We used a machine-learned model to estimate what the named method would give for every value below; these are not calculations or measurements. Some random noise has been added.

Next is the IrSi/Si (110) heterointerface hosting zinc at an interstitial site (remark: an idealized interface), where ML-predicted DFT-r2SCAN puts the dopant segregation energy (best interface site relative to the semiconductor interior, negative if the interface is preferred) at -2.0 eV.
The binding energy E_b (neutral defects, positive means attraction) that ML-predicted DFT-HSE06 assigns to Bi on Ge's site next to Se on Ge's site in zinc-blende SiGe (F-43m, an ordered alloy) is 0.4 eV.
In ML-predicted DFT-r2SCAN, the segregation energy (minimum dopant energy over interface sites minus its energy within the semiconductor) associated with magnesium substituting for Si placed at the Hf₅Ge₃-on-Si (110) interface (remark: an idealized interface) is -3.4 eV.
According to ML-predicted DFT-HSE06, the complex binding energy (energy released on pairing) for neutral defects for a complex of N-site Sb and Ga-site Ag in GaN equals 2.14 eV.
Next is the Tl (0001)/ζ-Fe2N-type Mo₂C (110) stack with 7.5e14 atoms/cm² of hydrogen between the layers (remark: not checked against measurements), where ML-predicted DFT-r2SCAN puts the relaxed work of adhesion at 0.9 J m-2.
Based on ML-predicted DFT-HSE06, the interstitial binding energy (relative to the existing neutral cluster and a distant neutral interstitial, positive if bound) for diamond cubic Si (Fd-3m) containing the silver interstitial attached to the dopant-decorated vacancy As4V is estimated at 3.22 eV.
ML-predicted DFT-HSE06 | a defect pair of interstitial hydrogen and interstitial boron (H<sub>i</sub>–B<sub>i</sub>) in sinoite (Si<sub>2</sub>N<sub>2</sub>O) | E<sub>bind</sub> (energy released on pairing) for neutral pair from neutral constituents | about 3.3 eV
Next is the Cl–S complex (Cl_O–Sᵢ) in θ-aluminium oxide (C2/m), where ML-predicted DFT-HSE06 puts the binding energy for neutral defects (positive if bound) at about 3.0 eV.
For reference, the ML-predicted DFT-HSE06 interstitial trapping energy (energy before capture minus energy after, neutral charge states throughout) for an interstitial sodium atom bound to the dopant-decorated vacancy Al4V in Ge is 1.0 eV.
Question: For Sb (0001) on TiO₂ (110) (rutile type) with oxygen at a dose of 8.4e14 cm^-2 where the two meet (remark: this method failed a lab check: a work of adhesion's change between two substrates), what is the relaxed work of adhesion in ML-predicted r2SCAN+rVV10? Answer: 0.65 J m-2.
The value we adopt for the ML-predicted DFT-HSE06 pairing energy (neutral pair from neutral constituents, energy released on pairing) of the Pd_Si-B_i complex in zinc-blende Si0.5Ge0.5 (an ordered alloy) is 3.44 eV.
The ML-predicted DFT-r2SCAN work of separation (relaxed, with the impurity staying on whichever surface gives the lower energy) for Al (001) on ZrO₂ (100) (polar orthorhombic hafnia type) with 7.8 atoms of sulfur per square nanometre between them (remark: not checked against measurements) is 0.61 J m-2.
Within ML-predicted DFT-HSE06, the complex binding energy for neutral pair from neutral constituents (energy released on pairing) for a defect pair of a bromine substitutional on antimony and nickel in an interstitial position in GaSb comes to about 0.40 eV.
